# Approximate values from a learned model (not first-principles results)

ML-r²SCAN+U and HSE06 gives RaCo2(AsO4)2 in R-3 a static relative permittivity of 9.7. ML-r²SCAN+U and HSE06 gives Na4NiRuO6 in C2, #5 a static relative permittivity of 11.1. ML-r²SCAN+U and HSE06 gives CaMnHf2O6 in P4_2mc, #105 a static relative permittivity of 26.8. ML-PBEsol+U gives SrNi2O3 in Cmmm, #65 a static relative permittivity of 15.2. ML-r2SCAN predicts that Nb20WO53 in P4/m, #83 has a static relative permittivity of 64.9. ML-r2SCAN predicts that CdMgS2 in Pna2_1, #33 has a static relative permittivity of 7.4. ML-r2SCAN gives BaMg2TiRuO7 in P-31c, #163 a static relative permittivity of 19.1. ML-r2SCAN gives SrBe2As2 in Pnma, #62 a static relative permittivity of 15.8. ML-r²SCAN+rVV10 gives ZnInGaO4 in R3m, #160 a static relative permittivity of 10.5. ML-r²SCAN+U and HSE06 gives Ga2LaCrO6 in R3, #146 a static relative permittivity of 20.6. ML-r2SCAN gives CaBi2B4O10 in P-1, #2 a static relative permittivity of 13.7. ML-r²SCAN and r²SCAN+rVV10 predicts that BaAu2TiSe4 in I222 has a static relative permittivity of 15.1. ML-r2SCAN predicts that Mg2GaPN4 in Pmn21 has a static relative permittivity of 8.6. ML-HSE06 gives Sc2TaSbMo2O12 in P-1 a static relative permittivity of 29.2. ML-r²SCAN and r²SCAN+rVV10 predicts that GaPO3ClF in P2, #3 has a static relative permittivity of 4.50. ML-HSE06 gives SrSiB2O6 in P1, #1 a static relative permittivity of 8.4. ML-r²SCANh predicts that Ca4Ta2O9 in P4212 has a static relative permittivity of 13.5. ML-r2SCAN gives TmSc3Al2V4Sb8Ir6 in Pmn2_1, #31 a static relative permittivity of 28.5. ML-HSEsol predicts that CdZn3Se4 in P-43m, #215 has a static relative permittivity of 9.2. ML-PBEsol+U gives CrSnO4 in C2/m a static relative permittivity of 26.3. ML-r²SCANh gives LiAlCuPS3 in Cm, #8 a static relative permittivity of 7.7. ML-r2SCAN gives UMoCl2O4 in Cmcm, #63 a static relative permittivity of 14.7. ML-r2SCAN predicts that LiLa3MgO6 in R-3c, #167 has a static relative permittivity of 28.6. ML-r²SCAN+U, with HSE06's ε∞ predicts that Na4Ni3Sn(PO4)4 in Pm, #6 has a static relative permittivity of 9.7.